Surrogate-model predictions

4H-carborundum, pair made of boron substituting for silicon and the nickel interstitial / estimated HSE06 hybrid DFT (remark: shallow levels aren't counted) / (-/0) level's depth below the conduction band minimum: 1.25 eV